Machine-learning estimates, not calculations

{"compound": "P-3m1 Ni2In3(01-11) on Ima2 Ba2In2O5(100)", "method": "estimated r²SCAN+rVV10", "remark": "this method failed a lab check: work of separation", "work of separation W_sep [J/m²]": 2.33}
{"compound": "film of monoclinic ScTaO4(010) on rhombohedral BaNiF6(10-10)", "method": "estimated r²SCAN+rVV10", "work of separation W_sep [J/m²]": 0.72}
{"compound": "La(111) on MgF2(110) (rutile structure)", "method": "estimated r²SCAN+rVV10", "remark": "this method failed a lab check: a work of adhesion's change between two substrates", "work of separation W_sep [J/m²]": 0.77}
{"compound": "film of Cu3Au-type NbIr3(111) on rhombohedral In6WO12(0001)", "method": "estimated r²SCAN+rVV10", "remark": "this method failed a lab check: work of separation", "work of separation W_sep [J/m²]": 1.85}
{"compound": "film of hexagonal close-packed Os(0001) on trigonal SrSb2O6(10-11)", "method": "estimated r²SCAN+rVV10", "remark": "this method failed a lab check: work of separation", "work of separation W_sep [J/m²]": 1.71}
{"compound": "film of orthorhombic Cu2SnTe3(010) on cubic TiW(100) [bcc (100)]", "method": "estimated r²SCAN+rVV10", "work of separation W_sep [J/m²]": 2.65}
{"compound": "film of fcc Cu(100) on CrVO4-type InVO4(011)", "method": "estimated r²SCAN+rVV10", "remark": "this method failed a lab check: work of separation", "work of separation W_sep [J/m²]": 1.28}
{"compound": "film of tetragonal Pt2Si(100) on tetragonal LaCuOS(101)", "method": "estimated r²SCAN+rVV10", "remark": "this method failed a lab check: work of separation", "work of separation W_sep [J/m²]": 1.32}
{"compound": "film of monoclinic Pt3Si(11-1) on hexagonal MoS2(0001)", "method": "estimated r²SCAN+rVV10", "remark": "this method failed a lab check: work of separation", "work of separation W_sep [J/m²]": 1.14}
{"compound": "I4/mcm CoSn2(110) on Pbcn AlTaO4(010)", "method": "estimated r²SCAN+rVV10", "remark": "this method failed a lab check: work of separation", "work of separation W_sep [J/m²]": 0.61}
{"compound": "Ca(001) on top of Ta-terminated 211 MAX-structured Ta2AlC(0001)", "method": "estimated r²SCAN+rVV10", "remark": "this method has passed no lab check, and failed one on pairs that react", "work of separation W_sep [J/m²]": 2.2}
{"compound": "film of rhombohedral ZnTiO3(0001) on hexagonal BN(0001)", "method": "estimated r²SCAN+rVV10", "work of separation W_sep [J/m²]": 0.55}
{"compound": "RuAl(110) on top of rock salt-structured TaC(110)", "method": "estimated r²SCAN+rVV10", "remark": "this method has passed no lab check, and failed one on pairs that react", "work of separation W_sep [J/m²]": 4.53}
{"compound": "Fm-3m Pd(100) on Pnma Co2Si(101)", "method": "estimated r²SCAN+rVV10", "work of separation W_sep [J/m²]": 4.29}
{"compound": "film of cubic AlP(100) on rhombohedral AlF3(01-12)", "method": "estimated r²SCAN+rVV10", "work of separation W_sep [J/m²]": 0.62}
{"compound": "film of trigonal Ti3O(0001) on H-phase Ti2AlN(0001)", "method": "estimated r²SCAN+rVV10", "work of separation W_sep [J/m²]": 4.75}